Surrogate-model predictions

Within ML-predicted r2SCAN+rVV10, Cu6Sn5(100) grown on Ta3Al2C(110) is found to have a work of separation of 3.04 J/m². Within ML-predicted r2SCAN+rVV10, PdGa(110) grown on SrPd2(111) is found to have a work of separation of 2.45 J/m². Within ML-predicted r2SCAN+rVV10, LaCd(100) grown on Ni2B(101) is found to have a work of separation of 3.63 J/m². Im-3m Cs(110) on Pnma LaGaO3(100) was studied in ML-predicted r2SCAN+rVV10 (remark: this method failed a lab check: work of separation), where its work of separation equals 0.56 J/m². Within ML-predicted r2SCAN+rVV10, Hf2Ge(112) grown on YB12(111) is found to have a work of separation of 4.86 J/m². YbPd(110) grown on K2Se(111) was studied in ML-predicted r2SCAN+rVV10 (remark: this method failed a lab check: work of separation), where its work of separation equals 0.7 J/m². TaN(11-20) (P-62m) grown on B6P(10-11) was studied in ML-predicted r2SCAN+rVV10 (remark: this method failed a lab check: work of separation), where its work of separation equals 2.86 J/m². Within ML-predicted r2SCAN+rVV10, CuGaS2(110) grown on cubic CuI(110) is found to have a work of separation of 0.21 J/m². Cu2GeTe3(101) grown on InN(0001)A was studied in ML-predicted r2SCAN+rVV10 (remark: this method failed a lab check: work of separation), where its work of separation equals 2.32 J/m². TiAl(110) grown on Sr2Nb5O9(001) was studied in ML-predicted r2SCAN+rVV10, where its work of separation equals 2.47 J/m². Rh2P(100) grown on AlInN2(110) [wurtzite (10-10)] was studied in ML-predicted r2SCAN+rVV10 (remark: this method failed a lab check: work of separation), where its work of separation equals 2.97 J/m². Within ML-predicted r2SCAN+rVV10, TiN(100) grown on ScNiBi(100) (remark: this method failed a lab check: work of separation) is found to have a work of separation of 1.72 J/m². Al(111) on Si-ended La2SiO5(010) (X1 oxyorthosilicate structure) was studied in ML-predicted r2SCAN+rVV10 (remark: this method failed a lab check: a work of adhesion's change between two substrates), where its work of separation equals 1.04 J/m². Bi2SiO5(110) grown on SnTe(110) was studied in ML-predicted r2SCAN+rVV10, where its work of separation equals 0.58 J/m². CaAg(010) grown on PtGe2(110) was studied in ML-predicted r2SCAN+rVV10, where its work of separation equals 1.92 J/m². CuAlTe2(110) grown on CdSnAs2(110) was studied in ML-predicted r2SCAN+rVV10, where its work of separation equals 1.18 J/m².